Estimated by a model fitted to DFT

Task: estimate the surrogate r²SCAN+rVV10 result for C2/m Nb6C5(11-1) on I-42m V3S(101).
Answer: work of separation 4.19 J/m2

Q: What does surrogate r²SCAN+rVV10 give for a cubic CoSi2 (110)/triclinic In4Sn3O12 (001) junction (remark: this method failed a lab check: work of separation)?
A: The work of separation is 2.07 J/m2.

Task: estimate the surrogate r²SCAN+rVV10 result for the Al (001)/TiO2 (110) (brookite type) interface (remark: this method failed a lab check: a work of adhesion's change between two substrates).
Answer: work of separation 1.14 J/m2

Task: estimate the surrogate r²SCAN+rVV10 result for a cubic MgPd (100)/hexagonal Pt2Ge (10-10) junction.
Answer: work of separation 3.25 J/m2

Q: What does surrogate r²SCAN+rVV10 give for the Pt3Sn (111)/Ga2O3 (100) (β-gallia type) interface (remark: this method failed a lab check: a work of adhesion's change between two substrates)?
A: The work of separation is 0.7 J/m2.

Task: estimate the surrogate r²SCAN+rVV10 result for Li(110) on BaO(001) (rock salt structure) (remark: this method failed a lab check: a work of adhesion's change between two substrates).
Answer: work of separation 0.81 J/m2

Q: What does surrogate r²SCAN+rVV10 give for a trigonal Si3N4 (10-10)/monoclinic Ga2Se3 (010) junction?
A: The work of separation is 1.62 J/m2.

Task: estimate the surrogate r²SCAN+rVV10 result for a ZrSi2-type HfGe2 (021)/orthorhombic LaInO3 (100) junction (remark: this method failed a lab check: work of separation).
Answer: work of separation 1.25 J/m2